1. amorphous As51Ta49 oxynitride with 9% N: ML-DFT (r2SCAN) (remark: a learned potential made the glass) estimated bandgap energy with band tails included 2.97 eV
2. Nb, dilute-limit Zr incorporation: ML-DFT (r2SCAN) impurity solution energy relative to its pure element 0.41 eV
3. triclinic NaGaH3 (P-1): ML-r2SCAN+rVV10 effective mass of electrons 0.64 m0
4. Fm-3m HoS(100) on P4/nmm BaHI(001): ML-r2SCAN+rVV10 (remark: this method failed a lab check) work of separation W_sep 0.34 J m⁻²
5. rhombohedral AgCo(SO4)2 (R3c): ML-r2SCAN+U effective mass of a hole (m*h) 5.8 m0
6. GaAs0.75P0.25/GaAs on GaAs0.9375P0.0625(001): ML-HSE06 with spin–orbit coupling (remark: this method failed a lab check) Ev(first layer) - Ev(second layer) -0.09 eV
7. orthorhombic HgZnSbI (Pmma), interstitial Na: an ML model of the study of a defect (r2SCAN+rVV10, against HSE06's band edges) (remark: further charges may be stable) formation energy of the defect with the Fermi level at mid-gap, under growth conditions that favour it 0.72 eV
8. trigonal YSi3O (P-3m1): ML-G0W0 with spin-orbit coupling estimated Eg 1.39 eV
9. Hf5Si3 on top of GaP(110): ML-DFT (r2SCAN) interface energy per unit area 0.41 J m⁻²
10. hexagonal ZrTiInN (P6_3mc): ML-DFT (r2SCAN) shear elastic modulus 92 GPa
11. orthorhombic ZrFeB4 (Pbam), (010) surface: ML-DFT-PBEsol WF 4.86 eV
12. AlSb/InxAl1−xAs (x = 0.75) heterostructure, strained to GaSb (001): ML-HSE06 with spin–orbit coupling (remark: this method failed a lab check) Ev(first layer) - Ev(second layer) 0.25 eV